1. (10-10) TiYC$_2$ surface [P6$_3$/mmc, No. 194]: ML-r²SCAN work function Φ 2.96 eV
2. H$_{16}$C$_{17}$S$_2$N$_6$O$_7$ [P-1, No. 2]: ML-r2SCAN+rVV10, without spin-orbit coupling, averaged at 300 K, over all directions avg. m$_h$* 9.3 mₑ
3. AlSc$_4$C$_2$ [Cmcm, No. 63]: ML-r²SCAN modulus of elasticity in shear 67 GPa
4. Al$_2$In$_2$Ba [P4/nmm, No. 129]: ML-r²SCAN ρ(300 K) 25.6 micro-ohm cm
5. Cs$_4$P$_2$S$_9$ [C2/c, No. 15]: ML-HSE06 estimated E$_g$ 3.41 eV
6. Y3CuN6 [P-1]: ML-r2SCAN and HSE06 ε(0) 17.7
7. CdZn$_8$Be$_7$S$_{16}$ [Pna2$_1$, No. 33], S$_\text{i}$: ML-HSE06 (remark: further charges may be stable) (+/0) thermodynamic transition level above the valence band edge 0.71 eV
8. amorphous Nb–Hf–Al–O (17.9 at.% Nb, 7.2 at.% Hf, 6.3 at.% Al and 68.6 at.% O): ML-r2SCAN+rVV10 (remark: a learned potential made the glass) modulus of elasticity in tension 94 GPa
9. NaLa2OsO6 [R-3]: ML-r²SCAN m$_h$* 4.2 mₑ
10. (001) Zn$_3$V$_2$I$_3$F$_{13}$ surface [I-42m, No. 121]: ML-r²SCAN valence band maximum below the vacuum level 6.97 eV
11. BeSe [P63/mmc]: ML-HSE06 estimated E$_g$ 0.71 eV
12. (101) CoNdGe surface [Pnma, No. 62]: ML-RPBE E$_{ads}$(C) from RPBE 2.34 eV